Machine-learning estimates, not calculations

Q: What does surrogate HSE06 give for Mg on the Si sublattice and the Li_i defect side by side in 4H-SiC?
A: The binding energy evaluated at the conduction band's bottom is 1.56 eV.

Task: estimate the ML-predicted HSE06 result for Li on the Hf sublattice directly beside an empty Hf lattice site in baddeleyite-type HfO2.
Answer: binding energy with pair and constituents neutral 1.35 eV